Neural-network predictions for real and hypothetical materials (not first-principles results):

Crystal & Theory & Remark & Work of separation [J/m2] \\
\hline
I4/mmm MoSi2(001) on P-3c1 Mg4Nb2O9(0001) & ML-r2SCAN+rVV10 & this method failed a lab check & 0.70 \\
cubic Mg$_{2}$Sn(111)/hexagonal PbI$_{2}$(0001) [4H polytype] stack & ML-r2SCAN+rVV10 & this method failed a lab check & 0.30 \\
tetragonal BaSrTi$_{2}$O$_{6}$(100) [perovskite (110)]/tetragonal Si$_{3}$Ge(112) [diamond structure (110)] stack & ML-r2SCAN+rVV10 & this method failed a lab check & 1.81 \\
fcc Al(100)/bcc Ta(110) stack & ML-r2SCAN+rVV10 & this method failed a lab check & 3.92 \\
Pm-3m RuAl(100) on P63/mmc MoSe2(0001) & ML-r2SCAN+rVV10 & this method failed a lab check & 1.99 \\
fcc Al(111)/monoclinic Zn$_{2}$V$_{2}$O$_{7}$(111) stack & ML-r2SCAN+rVV10 & this method failed a lab check & 1.58 \\
hexagonal Cr$_{2}$AlC(0001)/rhombohedral CaSnF$_{6}$(01$\bar{1}$2) stack & ML-r2SCAN+rVV10 & this method failed a lab check & 1.81 \\
cubic InP(110)/cubic LaP(100) stack, lattice match 2 & ML-r2SCAN+rVV10 & this method failed a lab check & 0.73 \\
F-43m CuBr(110) on R-3m RbTmO2(10-14) & ML-r2SCAN+rVV10 & this method failed a lab check & 0.58 \\
Fm-3m TiN(100) on Pmmn Cu3Al(001) & ML-r2SCAN+rVV10 & this method failed a lab check & 1.57 \\
Ibam Ba2ZnSb2(011) on Pm-3n Nb3Au(110), fit 2 & ML-r2SCAN+rVV10 & this method failed a lab check & 2.20 \\
cubic Pd$_{3}$Sn(110)/cubic CoCr$_{2}$O$_{4}$(110) stack, lattice match 2 & ML-r2SCAN+rVV10 & this method failed a lab check & 1.79 \\
Fddd Ag2SO4(111) on P63/mmc MoTe2(0001) & ML-r2SCAN+rVV10 & this method failed a lab check & 0.55 \\
R-3m Ba3Nb2O8(0001) on F-43m GaN(110) & ML-r2SCAN+rVV10 & this method failed a lab check & 0.91 \\
Fm-3m SnTe(111) on Fddd SrN6(113) & ML-r2SCAN+rVV10 & this method failed a lab check & 0.28 \\
R-3c NaNO3(10-14) on Pmc21 AlGaN2(100) [wurtzite (11-20)] & ML-r2SCAN+rVV10 & this method failed a lab check & 0.87 \\
R-3m BaSiF6(11-20) on P-6m2 WN(10-10) & ML-r2SCAN+rVV10 & this method failed a lab check & 0.45 \\
cubic MgPd(111)/hexagonal Mg(10$\bar{1}$0) stack & ML-r2SCAN+rVV10 & this method failed a lab check & 2.56 \\
cubic BP(111)A/cubic ZnSe(110) stack & ML-r2SCAN+rVV10 & this method failed a lab check & 1.21 \\
F-43m ScPdSb(110) on R-3m Bi2Te3(0001) & ML-r2SCAN+rVV10 & this method failed a lab check & 0.80 \\
I-42d MgSiAs2(110) on Cmcm InBr(010), fit 2 & ML-r2SCAN+rVV10 & this method failed a lab check & 0.46 \\
cubic RbCaF$_{3}$(100)/orthorhombic LaInO$_{3}$(100) stack & ML-r2SCAN+rVV10 & this method failed a lab check & 1.06 \\
hexagonal Hf(0001)/hexagonal WN(0001) stack, lattice match 2 & ML-r2SCAN+rVV10 & this method failed a lab check & 6.48 \\
half-Heusler LiZnN(100)/tetragonal BaS$_{3}$(001) stack & ML-r2SCAN+rVV10 & this method failed a lab check & 1.32 \\